Estimated by a model fitted to DFT

Si2N2O (space group Cmc21), complex of Sr occupying one Si site and the C-on-Si substitution at nearest-neighbour separation | ML-predicted HSE06 | binding energy for E_F pinned at the conduction band's bottom -0.8 eV
fcc Ag, Pd substituting Ag and migrating via a Ag vacancy | ML-estimated r2SCAN | energy barrier for diffusion (excluding formation) 0.73 eV
AlAs, interstitial Ga atom, q = +1, zinc-blende | ML-estimated HSE06 | hopping barrier for long-range diffusion 1.23 eV
diamond (C), complex of one Al atom in place of a host C atom and the N interstitial at nearest-neighbour separation | ML-predicted HSE06 (remark: shallow levels aren't counted) | +2/+1 charge-state transition energy above the VBM 0.08 eV
In2O3 (space group Ia-3), W interstitial in charge state +3, bixbyite | ML-estimated r2SCAN | migration barrier 1.66 eV
CaF2 (space group Fm-3m), migration of interstitial As, fluorite-type, charge +5 | estimated r2SCAN | migration barrier 2.72 eV
polar orthorhombic HfO2, complex of Li replacing a Hf atom and Zr replacing a Hf atom | ML-estimated HSE06 (remark: shallow levels aren't counted) | transition level below conduction band (0/-1) 4.91 eV
HfZrO4 (space group Pc), nearest-neighbour pair of substitutional B on the Zr site and a vacant Hf site, an ordered alloy | ML-estimated HSE06 (remark: shallow levels aren't counted) | transition level above valence band (-3/-5) 2.16 eV
rutile SnO2, interstitial Cr next to interstitial Cr | estimated HSE06 (remark: shallow levels aren't counted) | (+1/0) level measured from the valence band maximum 2.67 eV
wurtzite GaN, Sr on Ga's site next to interstitial Ga | ML-HSE06 | fixed-charge binding energy for Sr_Ga(-1) + Ga_i(+1) → Sr_Ga–Ga_i(0) 0.98 eV
baddeleyite (zirconium oxide), defect pair of a tungsten atom occupying a zirconium lattice site and a vanadium interstitial defect | surrogate HSE06 (remark: shallow levels aren't counted) | E_CBM - E(+2/+1) 1.97 eV
hafnon, HfSiO4, single La atom replacing Hf immediately neighbouring the N-on-O substitution | ML-estimated HSE06 | energy lowering upon pairing, La_Hf(-1) + N_O(0) → La_Hf–N_O(-1) 0.06 eV
GaSb (space group F-43m), interstitial P [0], zinc-blende | ML-predicted r2SCAN | rate-limiting migration barrier 0.48 eV
rutile TiO2 (space group P42/mnm), sodium substituting for titanium beside substitutional lanthanum on the titanium sublattice | surrogate HSE06 | binding energy when E_F lies at mid-gap -0.11 eV
corundum (Al2O3), substitutional W on the Al sublattice beside P in place of one Al atom | estimated HSE06 | binding energy (attraction positive) for P_Al(+2) + W_Al(+2) → P_Al–W_Al(+4) -1.34 eV
diamond cubic Si, As on the Si site paired with an extra, interstitial Fe atom | ML-HSE06 | binding energy for E_F pinned at mid-gap -0.17 eV
cubic BN, interstitial H beside a Zn atom occupying a B site | surrogate HSE06 (remark: shallow levels aren't counted) | 0/-2 level relative to the VBM 5 eV
diamond-cubic Ge (space group Fd-3m), Ca substituting for Ge as a nearest neighbour of substitutional Sb on the Ge site | ML-estimated HSE06 | binding energy (positive if they attract) (Ca_Ge(-2) + Sb_Ge(+1) → Ca_Ge–Sb_Ge(-1)) 0.81 eV
β-Ga2O3, interstitial Li and one Ga atom in an interstitial position on neighbouring sites | surrogate HSE06 (remark: shallow levels aren't counted) | thermodynamic +2/0 level above the valence band 4.13 eV
CuAu-I ordered InGaAs2 (space group P-4m2), Al_Ga-W_Ga pair, an ordered alloy | ML-estimated HSE06 | binding energy (positive if they attract) (Fermi level at the conduction band's bottom) -0.02 eV
InGaZnO4 (space group P2/m), complex of Ti at a Ga site and the In vacancy, an ordered alloy | surrogate HSE06 | binding energy of the pair in charge state -1 0.84 eV
tungstenite (WS2) (space group P63/mmc), single Ti atom replacing W paired with a single F atom replacing S at nearest-neighbour distance | ML-estimated HSE06 | energy gain upon F_S(+1) + Ti_W(-1) → F_S–Ti_W(0) 1.35 eV
α-quartz SiO2, C_i-Na_i pair | ML-estimated HSE06 | defect-pair binding energy for C_i(+2) + Na_i(+1) → C_i–Na_i(+3) -1.62 eV
SiGe, ordered as zinc blende (the real alloy is random), single F atom replacing Ge directly beside the B_Si substitutional defect | ML-estimated HSE06 | binding energy associated with B_Si(-1) + F_Ge(+3) → B_Si–F_Ge(+2) 1.43 eV